Output of a DFT surrogate (not calculations):

[ML-r2SCAN meta-GGA] tetragonal Al1 In1 Mg2 Sr1 (I4mm): ΔE_f = -0.27 eV/atom
[ML-r2SCAN with HSE06 band edges] TiFe/InP(001) Schottky junction (remark: this method failed a lab check): Schottky barrier Φ_n = 0.28 eV
[ML-r2SCAN meta-GGA] tetragonal Co3 Fe25 Sc15 Si2 (I4/mmm): r2SCAN plasma frequency = 2.14 eV
[ML-r2SCAN+U] tetragonal Cu2 Mn1 O4 Si1 (I-42m): ΔE_f = -1.78 eV/atom
[ML-r2SCAN meta-GGA] rhombohedral Sc1 Zn3 (R3): free-carrier plasma frequency = 3.58 eV
[ML-r2SCAN meta-GGA] huntite-type terbium gallium borate: static ε_r = 12.6
[ML-r2SCAN meta-GGA] melt-quenched amorphous Al2O3–SiO2–P2O5–Li2O (37.4 mol% Al2O3, 47.3 mol% SiO2, 9.2 mol% P2O5, 6.1 mol% Li2O) (remark: a learned potential made the glass): DC dielectric constant = 5.75
[ML-r2SCAN+rVV10 with HSE06 band edges] PtSe2 monolayer supported on Ti(0001) (remark: this method failed a lab check): Schottky barrier Φ_n = 1.52 eV
[ML-r2SCAN with HSE06's shift] melt-quenched amorphous Ti14Cr4Te41Se41 (at.%) (remark: a learned potential made the glass; this method failed a lab check): estimated band gap energy by the Tauc method = 0.91 eV
[ML-r2SCAN meta-GGA] cubic La1 Rh3 (Pm-3m): G = 59 GPa
[ML-r2SCAN+rVV10] rhombohedral selenium (R-3m), dilute Mg solute: heat of solution with respect to the pure elemental solute = -1.90 eV
[ML-r2SCAN meta-GGA] monoclinic C6H16N6O6 (P21/c) (remark: without LO-TO splitting): ω_max(Γ) = 3475 1/cm
[ML-r2SCAN meta-GGA] hexagonal lanthanum fluorosulfide (P63/mmc): hole mass = 1.28 m₀
[ML-r2SCAN meta-GGA] tetragonal Cr3 Si4 (I4/mmm), (112)-oriented surface: specific surface energy = 2.17 J m⁻²
[ML-r2SCAN meta-GGA] cubic Cd1 O6 Po1 Ra2 (Fm-3m), (110)-oriented surface: E_vac − E_VBM = 5.91 eV
[ML-r2SCAN meta-GGA] F in Pt at 500 K: free energy of solute segregation to grain boundaries = -0.66 eV